Crystal	Space group	Case	Method	Remark	Result
Ruddlesden-Popper SrGd$_{2}$Al$_{2}$O$_{7}$	-	-	ML-r2SCAN meta-GGA	without LO-TO splitting	highest zone-center phonon frequency 746 cm⁻¹
tetragonal Ca$_{2}$InSbN	P4/mmm	(1 0 0) surface plane	ML-r2SCAN meta-GGA	-	work function 3.0 eV
Rh6PtIn	Pm-3	-	ML-r2SCAN meta-GGA	-	plasma frequency 4.6 eV
trigonal hafnium(IV) sulfide	P$\bar{3}$m1	S diffusion via vacancies, ion charge: -2, path: the easiest	ML-r2SCAN+rVV10 on a learned potential's paths	-	migration barrier 1.7 eV
Na8OS3	I4/mmm	-	ML-r2SCAN+U	without LO-TO splitting	highest zone-center phonon frequency 371 cm⁻¹
orthorhombic BaSiSe$_{2}$S	Pnma	F on the S site (F$_\text{S}$)	ML-HSE06 hybrid DFT	further charges may be stable	transition level above valence band (+1/0) 1.9 eV
hexagonal V$_{4}$ZnGeC$_{2}$	P$\bar{6}$m2	-	ML-r2SCAN meta-GGA	-	predicted band gap 0.0 eV
In$_{0.1875}$Al$_{0.375}$Ga$_{0.4375}$As/InP on In$_{0.3125}$Al$_{0.6875}$As(110)	-	-	ML-HSE06 with spin–orbit coupling	this method failed a lab check	hole barrier from the first layer into the second 0.2 eV